bismuth ruthenium oxide (Bi₂RuO₅) (C2/c), (001)-oriented surface, from the bulk band edges by ML-DFT-HSE06 => ionization potential 5.1 eV
(100)-oriented Sr₆Te₂Se₃S surface (C2/m), from the bulk band edges by ML-DFT-HSE06 => ionization potential 4.8 eV
(101̄1)-oriented NiPb(NO₄)₂ surface (P3̄m1), from the bulk band edges by ML-r²SCAN+U => ionization potential 7.8 eV
C6H2Br3STl (C2/c), (001) surface, from the bulk band edges by ML-r²SCAN+rVV10 => ionization potential 5.1 eV
strontium protactinium gallium oxide (Sr₂Pa₄Ga₆O₂₁) (Cmc2₁), (001)-oriented surface, from the bulk band edges by ML-DFT-r2SCAN => ionization potential 6.2 eV
Y₂Ge₂O₇ (yttrium digermanate) (P1̄), (001)-oriented surface, from the bulk band edges by ML-DFT-r2SCAN => ionization potential 6.9 eV
copper molybdenum oxide (Cu₂MoO₅) (P1̄), (010)-oriented surface, from the bulk band edges by ML-DFT-HSE06 => ionization potential 7.9 eV
NiSnSbO6 (P1), (011) surface, from the bulk band edges by ML-DFT-HSE06 => ionization potential 8.3 eV